Surrogate-model predictions

Formula	Functional	Remark	Work of separation [J/m²]
Sc (0001)–SrO-terminated SrTiO3 (001) interface	ML-estimated r2SCAN+rVV10	this method failed a lab check: a work of adhesion's change between two substrates	1.7
I4/mcm Nb5Ge3(110) on Fd-3m HfMo2(100)	ML-estimated r2SCAN+rVV10	-	4.5
P6/mmm ScB2(0001) on Pmmn RuB2(110)	ML-estimated r2SCAN+rVV10	-	4.7
Ru(0001) on HfSi(210) (FeB structure)	ML-estimated r2SCAN+rVV10	this method has passed no lab check, and failed one on pairs that react	4.2
ThNiSn (110) covered by Sb2Se3 (100)	ML-estimated r2SCAN+rVV10	-	1.7
β-Co (111) covered by TbAs (100)	ML-estimated r2SCAN+rVV10	-	2.4
TaN (10-10) (P-6m2) covered by LaCu2 (10-11)	ML-estimated r2SCAN+rVV10	-	2.2
BaBr2 (001) covered by Mg (10-11)	ML-estimated r2SCAN+rVV10	this method failed a lab check: work of separation	0.3
TlI (010) covered by YSi (010)	ML-estimated r2SCAN+rVV10	this method failed a lab check: work of separation	0.7
P63/mmc Er(0001) on P4132 Mo3Al2C(110)	ML-estimated r2SCAN+rVV10	-	3.7
NaYS2 (10-14) covered by NbAu2 (11-20)	ML-estimated r2SCAN+rVV10	this method failed a lab check: work of separation	1.3
Na3As (0001) covered by TaNi3 (100)	ML-estimated r2SCAN+rVV10	this method failed a lab check: work of separation	1.2